Surrogate-model predictions for possibly hypothetical materials (not simulated directly):

Calculations on Ca3H12N2O16Se16 [I4/mmm] with ML-r2SCAN+rVV10 yield an effective mass (holes) of 4.3 mₑ. With ML-HSE06 with spin-orbit coupling where it matters, averaged at 300 K, over all directions, we obtain for Ag2CaS2Se2Sn [C2] a HSE06 mean hole effective mass m_h* of 0.61 mₑ. With ML-r2SCAN+rVV10, we obtain for Ca2Se3Zn [Immm] an effective mass (holes) of 0.74 mₑ. With ML-r2SCAN+rVV10, we obtain for BrFRb2 [P4/nmm] an effective mass (holes) of 4.9 mₑ. Calculations on Fe3I6Ni2O24V [R3] with ML-r2SCAN+U yield an effective mass (holes) of 8.8 mₑ. Calculations on RbNaN2H4S2O6 [P21] with ML-r2SCAN meta-GGA yield an effective mass (holes) of 19.4 mₑ. With ML-r2SCAN+U, we obtain for Co2InO6Sn [R3] an effective mass (holes) of 4.6 mₑ. Calculations on Cs4F5H8Mg4Rb [P1] with ML-r2SCAN meta-GGA yield an effective mass (holes) of 2.51 mₑ. Calculations on CoGdH6 [R-3m] with ML-r2SCAN meta-GGA yield an effective mass (holes) of 1.53 mₑ. With ML-r2SCAN meta-GGA, we obtain for Y3O4Br [Cmcm] an effective mass (holes) of 2.61 mₑ. With ML-r2SCAN meta-GGA, we obtain for Mg4O5Sr [Immm] an effective mass (holes) of 1.44 mₑ. Calculations on Cu2HgO4Rb4 [Pbam] with ML-r2SCAN+U yield an effective mass (holes) of 10.1 mₑ. Calculations on Al6Be8Mg3N16SiSn [P3m1] with ML-r2SCAN, without spin-orbit coupling, averaged at 300 K yield an average hole effective mass of 1.94 mₑ. With ML-r2SCAN+rVV10, we obtain for C10H10N4O [Cc] an effective mass (holes) of 8.4 mₑ. With ML-r2SCAN+rVV10, we obtain for H7HfN3O4Se [P21/c] an effective mass (holes) of 5.0 mₑ. With ML-r2SCAN meta-GGA, we obtain for HgO6SbSr2 [C2/m] an effective mass (holes) of 3.6 mₑ. With ML-r2SCAN meta-GGA, we obtain for Ce2I4La2O3S [Cm] an effective mass (holes) of 44 mₑ. With ML-r2SCAN+U, we obtain for CrMoO6V2 [R3] an effective mass (holes) of 6.8 mₑ. Calculations on Al10Mg5Se12Te8 [R3] with ML-r2SCAN meta-GGA yield an effective mass (holes) of 3.10 mₑ. Calculations on Br6Rb2Ru [P-6] with ML-r2SCAN+rVV10 yield an effective mass (holes) of 5.2 mₑ. Calculations on Ag3F7Hf [Pm] with ML-r2SCAN meta-GGA yield an effective mass (holes) of 13.5 mₑ. With ML-r2SCAN+rVV10, we obtain for F3In2K [I4/mmm] an effective mass (holes) of 0.75 mₑ. Calculations on Ca2LiO6Pu [P21/c] with ML-r2SCAN meta-GGA yield an effective mass (holes) of 4.6 mₑ. With ML-r2SCAN+rVV10, we obtain for K4AgAuP2 [C2/m] an effective mass (holes) of 2.47 mₑ. Calculations on Al3O14Si2Sr3Ta [Cm] with ML-r2SCAN meta-GGA yield an effective mass (holes) of 5.1 mₑ. With ML-r2SCAN+rVV10, we obtain for AgBiBr6Rb [C2] an effective mass (holes) of 9.8 mₑ. Calculations on Ag2Ba4FeGaO8 [Cm] with ML-r2SCAN meta-GGA yield an effective mass (holes) of 4.3 mₑ. With ML-HSE06 with spin–orbit coupling, we obtain for CaSnTe2 [Cmcm] an effective mass (holes) of 0.120 mₑ. With ML-r2SCAN+rVV10, we obtain for AsBa4Br2P [P2/m] an effective mass (holes) of 3.3 mₑ. Calculations on BeCd2HgTe4 [P21] with ML-r2SCAN+rVV10 yield an effective mass (holes) of 0.56 mₑ. With ML-r2SCAN+rVV10, we obtain for F2PSe2Tl [C2/m] an effective mass (holes) of 0.94 mₑ. Calculations on LiO7P2Tl [P21] with ML-r2SCAN meta-GGA yield an effective mass (holes) of 5.5 mₑ.